Estimates, from a fitted model

ML-estimated θ_D [K]:
H19Hf32Hg3O 250
MnSrAsF [#129] 300
Mg0.04Ca0.96ZnF4 320
CoLuB3N5 600
Ni3Sr2 [#194] 220
NbPOs 390
Zn2Mn3KF11 380
RbSiAu 190
Bi5Al4Ba5 [#104] 170
Eu2Nb2O7 420
Co3Fe3Zr2Si5Ge 520
Pb0.35Sn0.28Ge0.07In0.3Te 170
Cr2SiGa 480
CdAl2S3.7Te0.3 290
Nd2Mo5P 280
BiCoSeO 210
Cr1.44Fe0.56As 350
BiCoCa 220
BrCo3Sn 250
Sn3Os2 280
FeYGe 340
Si3Ru7 430
NdMg4Al12 440
MgClCd4 180
Li2CdSn0.9In0.1 [#216] 240
BaPrAg 130
ZnInLa 260
Dy0.99Ho0.01Ge2Co2 370
V0.7W0.3Si2 700
PbCoZr 270
Ni2YbSi2 350
Sc0.95V0.05Pd2Sn 270